Surrogate-model predictions

1. Pd<sub>2</sub>B(010) on a HgIn(11-20) substrate: ML-r²SCAN+rVV10 work of separation 2.34 J/m2
2. monoclinic PrCuS2(001)/cubic GeTe(111): ML-r²SCAN+rVV10 work of separation 0.56 J/m2
3. Ni<sub>3</sub>Ge(110) on a Lu<sub>2</sub>Ti<sub>2</sub>O<sub>7</sub>(110) substrate: ML-r²SCAN+rVV10 (remark: this method failed a lab check: work of separation) work of separation 1.67 J/m2
4. Ca<sub>3</sub>SnO(110) on a BiNbO<sub>4</sub>(110) substrate: ML-r²SCAN+rVV10 work of separation 1.37 J/m2
5. P63/mmc Cd(10-11) on Fm-3m Al(111): ML-r²SCAN+rVV10 work of separation 1.39 J/m2
6. Fe<sub>3</sub>Al(111) on a GaS(0001) substrate: ML-r²SCAN+rVV10 (remark: this method failed a lab check: work of separation) work of separation 1.03 J/m2
7. TiSe<sub>2</sub>(0001) on a LaSe(100) substrate: ML-r²SCAN+rVV10 work of separation 1.56 J/m2
8. MnGa(001) on a Ta<sub>2</sub>N(11-2-1) substrate: ML-r²SCAN+rVV10 work of separation 4.01 J/m2
9. P6/mmm AlB2(0001) on Fm-3m Cs2ZrCl6(110): ML-r²SCAN+rVV10 (remark: this method failed a lab check: work of separation) work of separation 0.21 J/m2
10. V<sub>2</sub>C(111) on a PtSb(10-11) substrate: ML-r²SCAN+rVV10 work of separation 3.41 J/m2
11. Be(0001) on an AlSb(111)A substrate: ML-r²SCAN+rVV10 (remark: this method failed a lab check: work of separation) work of separation 1.09 J/m2
12. CoGe<sub>2</sub>(110) on a CuGaSe<sub>2</sub>(110) substrate: ML-r²SCAN+rVV10 (remark: this method failed a lab check: work of separation) work of separation 1.09 J/m2
13. Au(110) on a W<sub>5</sub>Si<sub>3</sub>(110) substrate: ML-r²SCAN+rVV10 work of separation 3.28 J/m2
14. HfRu(110) on a Ga<sub>2</sub>AsP(112) [zincblende (110)] substrate: ML-r²SCAN+rVV10 (remark: this method failed a lab check: work of separation) work of separation 2.72 J/m2
15. Pm-3m SrTl(110) on P-3m1 Sc2C(0001): ML-r²SCAN+rVV10 work of separation 1.75 J/m2
16. Fe<sub>2</sub>B(001) on a Hf<sub>2</sub>N<sub>2</sub>S(01-11) substrate: ML-r²SCAN+rVV10 (remark: this method failed a lab check: work of separation) work of separation 2.53 J/m2